The following values are all machine-learning estimates of the named functional's results, rather than calculations or measurements. Some random noise has been added.

With surrogate r2SCAN+rVV10, the work of separation for W(110) on NbB(010) (CrB structure) with Si at an areal density of 2.4 nm^-2 trapped beneath the film (remark: this method has passed no lab check, and failed one on pairs that react) is 4.4 J/m2.
With the surrogate HSE06 functional, the interstitial binding energy (relative to the existing neutral cluster and a distant neutral interstitial, positive if bound) for Si (Fd-3m) containing the Na interstitial attached to the dopant-decorated vacancy Te4V works out to 0.77 eV.
With the surrogate r2SCAN functional, the impurity-modified work of separation for the Cu(111)/In2O3(0001) (corundum structure) junction incorporating Cl at 6.4 atoms per nm² (remark: not checked against measurements) works out to 0.2 J/m2.
Surrogate HSE06 trapping energy (energy released when the neutral cluster binds one more neutral interstitial) for one Nb atom in an interstitial position added to a monovacancy with two P substituted in its first shell in germanium: 3.52 eV.
The surrogate r2SCAN+rVV10 functional places the relaxed separation energy per unit area for Pt(111) deposited over H at an areal density of 2.9 nm^-2 on RuO2(100) (rutile structure) (remark: this method has passed no lab check, and failed one on pairs that react) at 1.4 J/m2.
If you need the interfacial work of separation for a film of Cu(111) on SrF2(110) (fluorite structure) with Cr at 3.2 atoms per nm² at the interface (remark: not checked against measurements), surrogate r2SCAN gives about 1.1 J/m².
[surrogate r2SCAN] The impurity-modified work of separation for the Ni(001)/TiO2-ended cubic perovskite-type BaTiO3(001) boundary decorated with 7.6 P atoms per square nanometre (remark: not checked against measurements) is 0.6 J/m².
For the Cr(110)/NiGe(210) (MnP structure) boundary decorated with N impurities at 1.2e15 cm⁻² (remark: not checked against measurements), the surrogate r2SCAN work of separation (relaxed, with the impurity staying on whichever surface gives the lower energy) is 1.10 J/m².
Method: surrogate HSE06; property: attachment energy (one extra neutral interstitial joining a neutral cluster, positive if bound); structure: germanium containing an extra Cu atom between lattice sites attached to a vacancy with three B on neighbouring lattice sites; value: 2.77 eV.
